Neural-network predictions for possibly hypothetical materials (not calculations)

[ML-r2SCAN meta-GGA] Ti3Zr4HfPb8O24 [I4mm]: hole mass = 0.71 m_e
[ML-r²SCAN+rVV10] Cs2Cu2Te7Se [P21]: hole mass = 1.22 m_e
[ML-r²SCAN+U] MnAl2Sb2(PO4)6 [P21/c]: hole mass = 20.7 m_e
[ML-r²SCAN+rVV10] C3H5N3S [P21/c]: hole mass = 6.2 m_e
[ML-r2SCAN meta-GGA] MgVZn2GeO7 [P-1]: hole mass = 11.2 m_e
[ML-r²SCAN+U+rVV10] C4H6MnN6 [P212121]: hole mass = 12.6 m_e
[ML-r2SCAN meta-GGA] TiRb2OS2 [P21/c]: hole mass = 3.8 m_e
[ML-r2SCAN meta-GGA] CuDy3GeO7 [P63]: hole mass = 3.8 m_e
[ML-r2SCAN meta-GGA] InScO3 [P63cm]: hole mass = 2.88 m_e
[ML-r2SCAN meta-GGA] AgSbTeO6 [P-31c]: hole mass = 2.04 m_e
[ML-r2SCAN meta-GGA] Cu3Al10Y5S24 [F-43m]: hole mass = 3.16 m_e
[ML-r2SCAN meta-GGA] In3KFr4Cl12 [I4/mmm]: hole mass = 1.21 m_e